Machine-learning estimates (not calculations)

Calculations on Zr3Al2BPtSe5 in #119 with ML-DFT (PBEsol) yield an electron-phonon resistivity at 300 K of 44.9 micro-ohm cm.
Calculations on amorphous SiO2/HfO2 with an oxide layer of 50% B and 50% Al with ML-r2SCAN meta-GGA (remark: a learned potential made the glass; this method failed a lab check; the HfO2 is largely crystalline) yield a threshold voltage shift of 0.023 V.
With ML-r²SCAN, quasi-harmonic to first order, we obtain for Zr3V2Ga6 in Pmmn a r²SCAN orientation-averaged coefficient of linear thermal expansion at room temperature of 10.4 ×10⁻⁶ K⁻¹.
Calculations on trigonal Si3N4(10-10) on a cubic HfO2(110) substrate with ML-r²SCAN+rVV10 with HSE06 band edges yield a valence band offset ΔE_v (positive if lower in the substrate) of 1.72 eV.
Calculations on SiC(110) (F-43m) on a tetragonal SrTiN2(001) substrate with ML-r²SCAN+rVV10 with HSE06 band edges yield a valence band offset ΔE_v (positive if lower in the substrate) of -0.49 eV.
With ML-r2SCAN meta-GGA, we obtain for LaIr2Zn2B in #44 a plasma frequency ω_p of 3.55 eV.
With ML-r2SCAN meta-GGA, we obtain for Np6SiSe3Te2 in #129 a bulk modulus K of 61 GPa.
With ML-HSE06 hybrid DFT, we obtain for C_Sb in ZnCdGe2Sb4 in #82 (remark: further charges may be stable) an acceptor ionization energy (-/0) of 0.01 eV.
Calculations on Ni3Sn4/F-terminated diamond(110) with ML-r2SCAN meta-GGA yield a γ_int of -3.91 J m⁻².
Calculations on PbTiO4 in #12 with ML-r²SCAN+rVV10 yield a m_e* of 0.56 m_e.
Calculations on TaTe5 in #63 with ML-optB86b-vdW yield a formation enthalpy of -0.15 eV/atom.
Calculations on SrTiBi6As2O17 in #12 with ML-r2SCAN meta-GGA yield an electronic contribution to the dielectric constant of 5.62.